A machine-learned model estimated all of the following values to approximate the stated functional; they are not calculations or measurements. Some random noise has been added.

The short answer is that the ML-predicted r2SCAN+rVV10 relaxed separation energy per unit area for In(101) in contact with TaN-ended ε-Fe2N-type Ta2N(11-21) across an interface containing Mn at 1.09 monolayer coverage (remark: this method has passed no lab check, and failed one on pairs that react) is 2.77 J/m2.
For the Ir(111)/Al-ended 312 MAX-type Ti3AlC2(0001) boundary decorated with 7.0 Zr atoms per square nanometre (remark: not checked against measurements), ML-predicted r2SCAN gives the relaxed separation work (lower of the values for leaving the impurity on the film or on the substrate) as about 2.4 J/m2.
Q: What is the ML-predicted r2SCAN relaxed work of separation for Zr(0001) bonded to rhombohedral trifluoride-type AlF3(11-20) with 2.9 S atoms per square nanometre in between (remark: not checked against measurements)? A: 0.6 J/m².
For the work of separation (relaxed separated slabs minus the joined interface, per unit area, with the impurity on its preferred side) for Al3Sc(111) bonded to Sn-ended Zr2SnC(0001) (211 MAX structure) with 6.3e14 atoms/cm² of S in between (remark: this method has passed no lab check, and failed one on pairs that react), the ML-predicted r2SCAN+rVV10 value is 0.51 J/m2.
The ML-predicted r2SCAN result for the interfacial work of separation of In(101)/Mo-ended SrMoO3(001) (cubic perovskite structure) with B at a dose of 5.1e14 cm^-2 between film and substrate (remark: not checked against measurements) is about 0.9 J/m2.
Our ML-predicted r2SCAN+rVV10 estimate of the work of separation after relaxation for the interface between TiN(001) and Si2N2O(110) (sinoite structure) containing 0.61 ML of N (remark: this method failed its lab check) is 0.4 J/m².
Note that the ML-predicted r2SCAN+rVV10 separation energy per unit area (after relaxation, impurity kept on the side that minimizes the energy) for a layer of Sb(0001) on a substrate of Nb-ended aluminium diboride-type NbB2(0001) with 0.71 ML of F sandwiched between them (remark: this method has passed no lab check, and failed one on pairs that react) is about 1.11 J/m2.
For the interfacial work of separation (both surfaces relaxed, impurity retained by the one that binds it more strongly) of the interface between Bi(0001) and MgB-ended MgB2(10-14) (aluminium diboride structure) containing F at 11.7 atoms per nm² (remark: not checked against measurements), ML-predicted r2SCAN yields 0.1 J/m2.
Estimated work of separation after relaxation for an overlayer of TiN(001) on FeB-type TiB(210) with H at 14.0 atoms per nm² at the buried interface (remark: this method has passed no lab check, and failed one on pairs that react) (ML-predicted r2SCAN+rVV10): about 0.4 J/m².
Note on a film of K(110) on TiN(110) (rock salt structure) with 6.2 atoms/nm² of C at the interface (remark: not checked against measurements): interfacial work of separation (both surfaces relaxed, impurity retained by the one that binds it more strongly) with ML-predicted r2SCAN is 0.7 J/m².
The table lists the ML-predicted r2SCAN relaxed work of separation (cost per unit area of detaching the film, with the impurity on the more favourable face) for an interface holding Ti at a coverage of 0.67 ML between Ni(001) and Ta-ended ε-TaN-type TaN(0001) (remark: not checked against measurements) as 4.6 J/m².
Property: impurity-modified work of separation; system: an overlayer of Os(0001) on MnP-type NiGe(111) with 1.1e15 atoms/cm² of Cl at the buried interface (remark: not checked against measurements); ML-predicted r2SCAN value: 0.6 J/m2.
For the work of separation (relaxed, with the impurity staying on whichever surface gives the lower energy) for Au(111) on Ti-ended 211 MAX-type Ti2SC(0001) with 6.5e14 S atoms per square centimetre between them (remark: not checked against measurements), the ML-predicted r2SCAN value is about 0.22 J/m².
ML-predicted r2SCAN+rVV10 predicts the relaxed work of adhesion for Pt(111) on RuO2(110) (rutile structure) with 7.7e14 F atoms per square centimetre trapped beneath the film (remark: this method has passed no lab check, and failed one on pairs that react) to be about 1.4 J/m².
As for a layer of Cr(110) on a substrate of Ta-ended tungsten carbide-type TaN(0001) with 1.3e15 H atoms per square centimetre sandwiched between them (remark: this method has passed no lab check, and failed one on pairs that react), the work of separation after relaxation with ML-predicted r2SCAN+rVV10 comes out at 3.0 J/m².
We consider the Ni(001)/X2 oxyorthosilicate-type Y2SiO5(001) junction incorporating Zr impurities at 1.2e15 cm⁻² (remark: this method failed a lab check: a work of adhesion's change between two substrates), for which the ML-predicted r2SCAN+rVV10 relaxed work of separation is 2.0 J/m2.
We consider a film of Be(0001) on KBr(110) (rock salt structure) with an amount of Cr equivalent to 0.12 ML at the interface (remark: not checked against measurements), for which the ML-predicted r2SCAN impurity-modified work of separation is 0.6 J/m2.
